formula	space group	case	functional	remark	result
ordered Sn₀.₇₅Ge₀.₂₅O₂	Immm, no. 71	Hᵢ	an ML model of the study of a defect (r²SCAN, against HSE06's band edges)	further charges may be stable	defect formation energy at mid-gap under the most favorable growth conditions -0.49 eV
Rb₂SnTe₄	P2₁/m, no. 11	V(Sn), in the growth regime where the defect forms most readily	ML-r²SCAN+rVV10 with HSE06 band edges	further charges may be stable	formation energy with the Fermi level at midgap 0.94 eV
MgO₃Si	C2/c, no. 15	Co(Mg), in the growth regime where the defect forms most readily	ML-r²SCAN with HSE06 band edges	further charges may be stable	formation energy with the Fermi level at midgap 0.35 eV
BaCsNpO₄	I4mm, no. 107	Oᵢ, in the growth regime where the defect forms most readily	ML-r²SCAN with HSE06 band edges	further charges may be stable	formation energy with the Fermi level at midgap 0.84 eV
In₆MoO₁₂	R-3, no. 148	F(O), in the growth regime where the defect forms most readily	ML-r²SCAN with HSE06 band edges	further charges may be stable	formation energy with the Fermi level at midgap -1.12 eV
BaHfN2	P4/nmm	interstitial N, in the growth that favours it most	ML-r²SCAN with HSE06 band edges	further charges may be stable	formation energy with the Fermi level at midgap 2.48 eV
K₄PdS₄Zn	Pccm, no. 49	V(S), in the growth regime where the defect forms most readily	ML-r²SCAN with HSE06 band edges	further charges may be stable	formation energy with the Fermi level at midgap 1.52 eV
Mg₂SSe₂Zn	Cmc2₁, no. 36	Al(Mg), in the growth regime where the defect forms most readily	ML-r²SCAN with HSE06 band edges	further charges may be stable	formation energy with the Fermi level at midgap -0.40 eV
GaH₃SeSi₄	P2₁/m, no. 11	V(Se), in the growth regime where the defect forms most readily	ML-r²SCAN with HSE06 band edges	further charges may be stable	formation energy with the Fermi level at midgap 1.87 eV
Sr3Al2WO9	P-3m1	interstitial Al, in the growth that favours it most	ML-r²SCAN with HSE06 band edges	further charges may be stable	formation energy with the Fermi level at midgap 1.07 eV
olivine-type Mg₂Se₄Si	-	Ru(Si), in the growth regime where the defect forms most readily	ML-r²SCAN with HSE06 band edges	further charges may be stable	formation energy with the Fermi level at midgap 1.79 eV
AsGa	F-43m, no. 216	Ir(Ga), in the growth regime where the defect forms most readily	ML-r²SCAN with HSE06 band edges	further charges may be stable	formation energy with the Fermi level at midgap 2.37 eV
La2NHF2	Ibam	As on F's site	an ML model of the study of a defect (r²SCAN, against HSE06's band edges)	further charges may be stable	defect formation energy at mid-gap under the most favorable growth conditions 2.92 eV
Li₄Se₈Sn₃	C2/m, no. 12	V(Sn), in the growth regime where the defect forms most readily	ML-r²SCAN+rVV10 with HSE06 band edges	further charges may be stable	formation energy with the Fermi level at midgap 1.46 eV
Te₂V	Pa-3, no. 205	v(V), in the growth regime where the defect forms most readily	ML-r²SCAN with HSE06 band edges	further charges may be stable	formation energy with the Fermi level at midgap 0.75 eV
AlCuHg₂Se₄	I-4, no. 82	N(Se), in the growth regime where the defect forms most readily	ML-r²SCAN+rVV10 with HSE06 band edges	further charges may be stable	formation energy with the Fermi level at midgap 3.21 eV
GeS₇Sb₄	P-3m1, no. 164	S(Sb), in the growth regime where the defect forms most readily	ML-r²SCAN+rVV10 with HSE06 band edges	further charges may be stable	formation energy with the Fermi level at midgap 0.73 eV
Ca₂GaN₄P	Pc, no. 7	Hᵢ	an ML model of the study of a defect (r²SCAN, against HSE06's band edges)	further charges may be stable	defect formation energy at mid-gap under the most favorable growth conditions 1.39 eV
As₂BeSn	I-42d, no. 122	Y(Sn), in the growth regime where the defect forms most readily	ML-r²SCAN with HSE06 band edges	further charges may be stable	formation energy with the Fermi level at midgap 1.83 eV
melilite-type Ba₂Ge₂MgO₇	-	Ni(Mg), in the growth regime where the defect forms most readily	ML-r²SCAN with HSE06 band edges	further charges may be stable	formation energy with the Fermi level at midgap 0.42 eV
AgGaGeS₄	I-4, no. 82	As(S), in the growth regime where the defect forms most readily	ML-r²SCAN with HSE06 band edges	further charges may be stable	formation energy with the Fermi level at midgap 1.24 eV
Cu3NbTe4	P-43m	Cu on Nb's site, in the growth that favours it most	ML-r²SCAN+rVV10 with HSE06 band edges	further charges may be stable	formation energy with the Fermi level at midgap 1.08 eV
Ge₃LiSbSe₅	R3m, no. 160	V(Sb), in the growth regime where the defect forms most readily	ML-r²SCAN+rVV10 with HSE06 band edges	further charges may be stable	formation energy with the Fermi level at midgap -0.45 eV
Sr4GeN4	C2/c	Fe on Ge's site	an ML model of the study of a defect (r²SCAN, against HSE06's band edges, with one trapped carrier's self-interaction removed)	further charges may be stable	defect formation energy at mid-gap under the most favorable growth conditions 0.44 eV
chalcopyrite BeP₂Sn	-	Al(Be), in the growth regime where the defect forms most readily	ML-r²SCAN with HSE06 band edges	further charges may be stable	formation energy with the Fermi level at midgap 0.17 eV
Sr3O(CO4)	I4/mcm	O vacancy, in the growth that favours it most	ML-r²SCAN with HSE06 band edges	further charges may be stable	formation energy with the Fermi level at midgap 0.72 eV
AlAs₄GeIn₃Sn	Cm, no. 8	V(In)	an ML model of the study of a defect (r²SCAN+rVV10, against HSE06's band edges)	further charges may be stable	defect formation energy at mid-gap under the most favorable growth conditions 2.24 eV
ordered Hf₀.₅Ti₀.₅O₂	Cmmm, no. 65	substitutional vanadium on the Hf site, in the growth regime where the defect forms most readily	ML-r²SCAN with HSE06 band edges	further charges may be stable	formation energy with the Fermi level at midgap 0.51 eV
O₈SiY₄	C2/m, no. 12	V(Y), in the growth regime where the defect forms most readily	ML-r²SCAN with HSE06 band edges	further charges may be stable	formation energy with the Fermi level at midgap 0.95 eV
Y2HgZnTe5	Cmc21	Hg on Zn's site, in the growth that favours it most	ML-r²SCAN+rVV10 with HSE06 band edges	further charges may be stable	formation energy with the Fermi level at midgap 0.07 eV
AlN	P6₃mc, no. 186	Ta(Al), in the growth regime where the defect forms most readily	ML-r²SCAN with HSE06 band edges	further charges may be stable	formation energy with the Fermi level at midgap 1.86 eV
Ge₂O₇Y₂	Fd-3m, no. 227	As(Ge)	an ML model of the study of a defect (r²SCAN, against HSE06's band edges)	further charges may be stable	defect formation energy at mid-gap under the most favorable growth conditions 0.39 eV